Wherever a method is named below, the value is a machine-learned estimate of what it would give, not a calculation or measurement. Some random noise has been added.

The complex binding energy (sum of the two neutral formation energies minus that of the neutral pair) obtained with surrogate HSE06 for a single Cr interstitial captured by the Mo vacancy in MoS2 (P63/mmc) is 6.1 eV.
Note on one Ag atom in an interstitial position sitting between the VGe2 (CrSi2 type) film and the Ge(110) surface (remark: an idealized interface): bulk-to-interface segregation energy with surrogate r2SCAN is -1.98 eV.
Surrogate HSE06 predicts the pair binding energy for P occupying one Se site with an added Au atom on top of the layer as its nearest neighbour in monolayer WSe2 (remark: all defects neutral) to be 2.1 eV.
In the case of an interstitial Ag atom added to a vacancy decorated with two P on adjacent substitutional sites in Ge, the incremental binding energy (separate cluster and interstitial minus the combined complex, all neutral) from surrogate HSE06 is 3.6 eV.
What does surrogate HSE06 give for the interstitial binding energy (relative to the existing neutral cluster and a distant neutral interstitial, positive if bound) of the complex formed when the Cr interstitial joins a single P4V defect in Ge (Fd-3m)? about 3.40 eV.
The short answer is that the surrogate HSE06 pair binding energy (neutral charge states, negative if unbound) for interstitial Nb immediately neighbouring O substituting for Si in Si is 2.17 eV.
Our surrogate r2SCAN estimate of the solute segregation energy (energy with the dopant at its preferred interface site less that with it in the semiconductor) for a substitutional Be atom at the Si(001) face beneath a layer of amorphous In0.8Nb0.2O1.7 (remark: an idealized interface; a learned potential made the glass) is -2.1 eV.
[surrogate HSE06] The neutral-state binding energy for a single vanadium interstitial and the B_Al substitutional defect side by side in rhombohedral LaAlO3 is about 3.5 eV.
If surrogate HSE06 is used for the first-neighbour pair formed by Nb at an interstitial site and a single Mn interstitial in Si (Fd-3m), the resulting neutral-pair binding energy is 1.22 eV.
